Estimates, from a fitted model

For each compound: ML-estimated energy of formation [eV per atom]; ML-estimated room-temperature thermal conductivity [W/(m K)]; ML-estimated volume per atom [Å³/atom]; ML-estimated Debye θ [K]; ML-estimated Young's modulus [GPa]
RuSc2 is -0.49, 27, 19.4, 309, 95
Tl2Si3TiO9 is -2.69, 1.7, 14.0, 412, 119
ZnHgSeI is -0.50, 0.64, 29, 126, 30.4
Cl4LiYb is -2.41, 1.2, 23, 220, 34.8
FeBrO is -1.25, 6.9, 18.4, 234, 47.4
V23C6 is -0.32, 26, 11.8, 562, 258
CePd2Pb is -0.74, 9, 21, 165, 66
Mn7Pt3Te2O17 is -1.53, 3.0, 11.6, 387, 142
rubidium triiodide is -0.86, 0.46, 46, 91.2, 10.1
NaCeGe2F12 is -3.22, 1.6, 14.0, 305, 52
Cu3Pd4 is -0.11, 90, 13.6, 302, 141
ZrBr2.6404Cl0.2296 is -1.67, 1.1, 30, 154, 25.2
SnH is 0.15, 12, 21, 209, 36.8
Ta3Cr is -0.02, 25, 16.7, 299, 210
In0.8Ga0.2N is -0.20, 30, 14.5, 420, 164
CsP3O8 is -2.45, 2.0, 15.4, 303, 41.2